Estimates for ideal, clean interfaces

surrogate r²SCAN+rVV10 run on Mg₂Si(110) covered by Cu₃VS₄(110) finished: work of interfacial separation = 1.13 J/m2
surrogate r²SCAN+rVV10 run on I4/m Ta4N5(001) on P63/mmc Zn(0001) finished: work of interfacial separation = 1.31 J/m2
surrogate r²SCAN+rVV10 run on P63/mmc Ti(0001) on Fm-3m NiSi2(110) finished: work of interfacial separation = 4.14 J/m2
surrogate r²SCAN+rVV10 run on YOF(0001) covered by SrTl(111) (remark: this method failed a lab check: work of separation) finished: work of interfacial separation = 0.54 J/m2